Estimated by a model fitted to DFT

1. monoclinic HfO2, interstitial Li paired with a missing O atom (Li_i–v_O): ML-hybrid DFT (HSE06) E_bind (neutral pair from neutral constituents, energy cost of separating the pair) 1.35 eV
2. ZnO [P63mc], F migration by the interstitial mechanism, wurtzite, charge +1: ML-estimated hybrid DFT (HSE06) migration barrier 1.83 eV
3. hexagonal La2O3 [P-3m1], interstitial Cr paired with Hf incorporated on the La sublattice (Cr_i–Hf_La): ML-predicted hybrid DFT (HSE06) (remark: shallow levels aren't counted) ε(+4/+5) − Ev 1.38 eV
4. wurtzite BeO, interstitial Li paired with a missing O atom (Li_i–v_O): ML-hybrid DFT (HSE06) (remark: shallow levels aren't counted) ε(-3/-1) − Ev 8.1 eV
5. monoclinic ZrO2 [P2_1/c], Si incorporated on the Zr sublattice paired with Se incorporated on the O sublattice (Si_Zr–Se_O): ML-estimated hybrid DFT (HSE06) E_bind (Fermi level at the conduction band minimum, energy cost of separating the pair) 0.94 eV
6. tetragonal SrTiO3 [I4/mcm], Sc on Ti's site next to W on Ti's site: estimated hybrid DFT (HSE06) E_bind ((Sc_Ti–W_Ti)^{-1} formed from Sc_Ti^{-1} + W_Ti^{0}, energy cost of separating the pair) -0.11 eV
7. ZnSe, interstitial Ga diffusion, charge state +1: ML-predicted DFT (r2SCAN) migration barrier 0.97 eV
8. monoclinic HfZrO4 [Pc], W incorporated on the Hf sublattice paired with Ti incorporated on the Hf sublattice (W_Hf–Ti_Hf), ordered alloy structure: ML-estimated hybrid DFT (HSE06) (remark: shallow levels aren't counted) Ec − ε(+3/+4) 5.36 eV